Estimates, from a fitted model

For each compound: ML-estimated band gap [electron-volts]; ML-estimated low-frequency dielectric constant; ML-estimated melting point [kelvins]
Be2InLiTe4 | 2.13, 9.3, 1200
monoclinic Ba5Ca2Sb4O2 (C2/m) | 0.85, 21.8, 1600
Y1.9Sc0.1CdS4 | 2.52, 12.5, 1700
BiTe3HO8 | 3.22, 26.7, 950
KAs(SO4)2 | 5.40, 8.2, 700
Cs6In3CuAg3Cl20 | 2.68, 7.8, 760
BiNaOTe | 0.83, 42.9, 1000
BaMgSe2 | 3.19, 12.0, 1600